Q: What does ML-HSE give for the point defect F(Se) in Ag₃PSe₄ (space group Pmn2₁) (remark: further charges may be stable)?
A: The transition level above valence band (0/-1) is 0.95 eV.

Q: What does ML-r2SCAN with HSE06 band edges give for the point defect Teᵢ in ScSb₃Te₆ (space group C2/m) (growth conditions most conducive to defect formation) (remark: further charges may be stable)?
A: The formation energy with Fermi level in mid gap is 1.71 eV.

Task: estimate the ML-r2SCAN+rVV10 result for Rb2SbAcSe4 (space group P1).
Answer: bulk modulus 21.1 GPa

Q: What does ML-r²SCAN give for Ca₁₈Mg₆Fe₄P₅N₁₅ (space group P1̄)?
A: The formation energy is -1.05 eV per atom.

Q: What does ML-r2SCAN+rVV10 give for the (001) surface of Rb4Sr5Cu5Sb6 (space group P4mm)?
A: The work function is 1.74 eV.

Q: What does ML-r2SCAN+rVV10 with HSE06 band edges give for CuInSe₂(110) [I4̄2d] with a KHgF₃(110) [Pm3̄m] overlayer?
A: The valence offset (film less substrate) is -1.44 eV.

Q: What does ML-HSE give for CoPdSe₄ (space group P2/m)?
A: The estimated band gap is 0.00 eV.

Task: estimate the ML-r2SCAN+rVV10 result for C₁₃H₁₃F₃P₂O₄S (space group P1̄).
Answer: hole mass 11.8 m_e

Q: What does ML-r²SCAN give for the neutral point defect V(Ir) in SrIr₂Zn (space group R3̄m) (Ir-rich)?
A: The formation energy is 1.36 eV.

Task: estimate the ML-r2SCAN+rVV10 result for amorphous SiBCH (atomic ratio Si:B:C:H = 62:18:5:15, mass density 2.250 g cm⁻³) (remark: a learned potential made the glass).
Answer: Young's modulus 115 GPa

Task: estimate the ML-HSE result for the (110) surface of NiB4O7 (space group Cmcm) (from the bulk band edges).
Answer: ionization energy 8.41 eV

Q: What does ML-r2SCAN+rVV10 give for MgSiN₂(100) [Pna2₁] on top of HgF₂(110) [Fm3̄m] (remark: this method failed a lab check)?
A: The work of separation is 2.69 J/m².

Task: estimate the ML-r²SCAN result for the (100) surface of HfRuSi2 (space group Immm).
Answer: work function 4.40 eV

Q: What does ML-r²SCAN give for a (210)-oriented KFrCuAs surface (space group Pmn2₁)?
A: The ionization energy is 2.14 eV.

Q: What does ML-r²SCAN give for MgF₃ (space group P6₃22)?
A: The hole mass is 6.9 m_e.

Q: What does ML-r2SCAN+rVV10 with HSE06 band edges give for monolayer GaS supported on Ir(110) (remark: this method failed a lab check)?
A: The electron barrier is 0.93 eV.

Task: estimate the ML-r²SCAN result for PtErSb (space group F-43m).
Answer: shear modulus 55 GPa

Task: estimate the ML-r²SCAN result for Sr₂SiGe₄S₁₂ (space group P1̄).
Answer: hole mass 2.41 m_e

Task: estimate the ML model of a learned potential result for amorphous Si-Ti-O-N (cation ratio Si:Ti = 96:4, N/(N+O) = 0.26).
Answer: density 2.50 g/cm³

Q: What does ML-r2SCAN with HSE06's shift give for amorphous hafnium tellurium silicon boron oxynitride (Hf₀.₅₈Te₀.₂₅Si₀.₁₃B₀.₀₄O₀.₈₅N₀.₇₅₄) (remark: a learned potential made the glass; this method failed a lab check)?
A: The estimated Tauc gap is 3.09 eV.

Task: estimate the ML-r²SCAN result for a (101̄0)-oriented Ca₂NiB surface (space group P6̄m2).
Answer: work function 2.76 eV

Task: estimate the ML-r²SCAN result for amorphous La39Hf31Al30 oxynitride with 49% N (remark: a learned potential made the glass).
Answer: static dielectric constant 21.1

Q: What does ML-r²SCAN give for amorphous silicon-carbon (85 at.% Si and 15 at.% C, mass density 2.384 g cm⁻³) (remark: a learned potential made the glass)?
A: The static dielectric constant is 17.9.

Q: What does ML-r2SCAN+rVV10 give for Mo(111) [Im3̄m] on top of CoSb₃(110) [Im3̄] (remark: this method failed a lab check)?
A: The work of separation is 3.49 J/m².